Machine-learning estimates for known or invented materials:

the ReO3–O-terminated diamond(001) interface was studied in ML-r2SCAN with HSE06 band edges (remark: this method failed a lab check), where its electron barrier equals 3.05 eV.
ScPt on InAlAs2(001) was studied in ML-r2SCAN with HSE06 band edges (remark: this method failed a lab check), where its electron barrier equals 0.36 eV.
the VNi3–Si(001) interface was studied in ML-r2SCAN with HSE06 band edges (remark: this method failed a lab check), where its electron barrier equals 0.55 eV.
Within ML-r2SCAN with HSE06 band edges, YAu on Si(001) (remark: this method failed a lab check) is found to have an electron barrier of 0.11 eV.
Within ML-r2SCAN with HSE06 band edges, the PdPb2–H-terminated diamond(001) interface (remark: this method failed a lab check) is found to have an electron barrier of 4.91 eV.
Within ML-r2SCAN with HSE06 band edges, the La3Se4–3C-SiC(110) interface (remark: this method failed a lab check) is found to have an electron barrier of 0.41 eV.
the Ta5Si3–AlN(10-10) interface was studied in ML-r2SCAN with HSE06 band edges (remark: this method failed a lab check), where its electron barrier equals 2.50 eV.
Within ML-r2SCAN with HSE06 band edges, the ScZn–GaAs(110) interface (remark: this method failed a lab check) is found to have an electron barrier of 0.38 eV.